Learned estimates of DFT results:

Compound, Symmetry, Functional, Remark, top zone-centre optical mode [cm-1]
ScPt₂Ge, "P6₃/mmc, No. 194", ML-r²SCAN, without LO-TO splitting, 254